Machine-learning estimates, not calculations

We ran ML-estimated HSE06 on the first-neighbour pair formed by Ta occupying one Ga site and C substituting for N in wurtzite GaN (P63mc) and found that its binding energy for C_N(-1) + Ta_Ga(+1) → C_N–Ta_Ga(0) is 0.79 eV.

We ran ML-r2SCAN on Ga migration by the interstitial mechanism in AlN (P63mc) (wurtzite, charge -1) and found that its rate-limiting migration barrier is 1.2 eV.

We ran ML-predicted HSE06 on C on the O sublattice immediately neighbouring the Na_Mg substitutional defect in B1 MgO (remark: shallow levels aren't counted) and found that its energy of the 0/-1 transition above the valence band top is 2.98 eV.

We ran surrogate HSE06 on a complex of a single Na atom replacing Hf and a single C atom replacing O at nearest-neighbour separation in monoclinic HfO2 (P21/c) (remark: shallow levels aren't counted) and found that its transition level above valence band (0/-1) is 3.71 eV.

We ran ML-estimated r2SCAN on Zr migration by the vacancy mechanism in C (Fd-3m) (diamond-cubic, on C's site, paired with a vacancy of C, charge 0) and found that its activation energy for migration is 9.45 eV.

We ran surrogate HSE06 on the nearest-neighbour configuration of the B-on-In substitution and Be substituting for In in bixbyite In2O3 and found that its reaction energy gain for B_In(0) + Be_In(+1) → B_In–Be_In(+1) is 0.66 eV.

When the Cu_i defect in the first coordination shell of the I_N substitutional defect in BN (F-43m) is calculated with surrogate HSE06, the Fermi-level-dependent binding energy at the valence band's top is -2.16 eV.

When interstitially diffusing Se [+2] in Al2O3 (R-3c) (corundum) is calculated with ML-predicted HSE06, the energy barrier for diffusion (excluding formation) is 2.45 eV.

When fluorine substituting for carbon paired with fluorine replacing a carbon atom in 4H-SiC (P63mc) is calculated with ML-HSE06, the energy gain upon F_C(0) + F_C(0) → F_C–F_C(0) is 2.36 eV.

When diffusing Pd interstitials with charge 0 in ZnSe (F-43m) (zinc-blende) is calculated with ML-estimated r2SCAN, the long-range migration barrier is 0.4 eV.

When W at a Si site paired with a vacant Hf site in zircon-type HfSiO4 is calculated with estimated HSE06, the fixed-charge binding energy (q = -2) is 3.48 eV.

When a nearest-neighbor pair of P in place of one Te atom and Mg at a Cd site in zinc-blende CdTe (F-43m) is calculated with estimated HSE06 (remark: shallow levels aren't counted), the +1/-1 charge-state transition energy above the VBM is 0.18 eV.

We ran surrogate HSE06 on Ge on Si's site next to a vacancy of Si in diamond cubic Si (remark: shallow levels aren't counted) and found that its thermodynamic +1/0 level above the valence band is 0.21 eV.

We ran surrogate HSE06 on the Sn_Ga-Zr_Ga complex in zinc-blende GaAs and found that its binding energy of the 0 complex is -0.26 eV.

When Be in place of one Hf atom next to P replacing an O atom in HfZrO4 (Pc) (an ordered alloy) is calculated with estimated HSE06, the binding energy (positive if they attract) (Be_Hf(-2) + P_O(+5) → Be_Hf–P_O(+3)) is 4.74 eV.

When the K_i defect and N on the O sublattice on neighbouring sites in sinoite (Si2N2O) is calculated with estimated HSE06 (remark: shallow levels aren't counted), the thermodynamic charge transition level (+1/0) from the valence band is 1.18 eV.